Crystal & Symmetry & Case & Functional & Remark & Result \\
\hline
R-3m RbNdSe2(10-11) on F-43m InP(110) & - & - & ML-r2SCAN+rVV10 with HSE06 band edges & 4f levels left out & valence-band offset (RbNdSe$_{2}$ minus InP) -0.37 eV \\
C2/c LaNbO4(110) on P213 PtAl(100) & - & - & ML-r2SCAN+rVV10 & this method failed a lab check & work of separation W$_{sep}$ 1.23 J m⁻² \\
wurtzite-stannite Cu$_{2}$CdGeSe$_{4}$ & - & - & ML-r2SCANh & - & static relative permittivity 11.7 \\
orthorhombic S4 Sr1 Tb2 & Pnma, no. 62 & calculated at 300 K & ML-r2SCAN+rVV10 & - & lattice thermal conductivity κ$_{pure}$ of isotopically pure material 2.43 W/mK \\